ML estimates for possibly hypothetical materials (not calculations)

compound  functional  remark  result
amorphous ScO1.09N0.27 on 1L MoSe2  ML-r2SCAN with hybrid band edges  a learned potential made the glass; this method failed a lab check  conduction band discontinuity (Sc1O1.09N0.27 relative to MoSe2) 2.19 eV
amorphous Ba0.6Si0.4O1.4 on Si  ML-r2SCAN with hybrid band edges  a learned potential made the glass; this method failed a lab check  conduction band discontinuity (Ba0.6Si0.4O1.4 relative to Si) 1.87 eV
amorphous Sc2Ti2O7 on GaN  ML-r2SCAN with hybrid band edges  a learned potential made the glass; this method failed a lab check  conduction band discontinuity (Sc2Ti2O7 relative to GaN) 0.99 eV
amorphous P0.6Ga0.4O2.1 on GaN  ML-r2SCAN with hybrid band edges  a learned potential made the glass; this method failed a lab check  conduction band discontinuity (P0.6Ga0.4O2.1 relative to GaN) 3.23 eV
amorphous Ti0.9Ta0.1O2.05 on 1L MoTe2  ML-r2SCAN with hybrid band edges  a learned potential made the glass; this method failed a lab check  conduction band discontinuity (Ti0.9Ta0.1O2.05 relative to MoTe2) -0.11 eV
amorphous BaMgO2 on 1L MoS2  ML-r2SCAN with hybrid band edges  a learned potential made the glass; this method failed a lab check  conduction band discontinuity (BaMgO2 relative to MoS2) 3.27 eV
amorphous Zr0.8Si0.2O2 on Si  ML-r2SCAN with hybrid band edges  a learned potential made the glass; this method failed a lab check  conduction band discontinuity (Zr0.8Si0.2O2 relative to Si) 1.31 eV
amorphous Lu2Sr2O5 on SiGe  ML-r2SCAN with hybrid band edges  a learned potential made the glass; this method failed a lab check  conduction band discontinuity (Lu2Sr2O5 relative to SiGe) 1.76 eV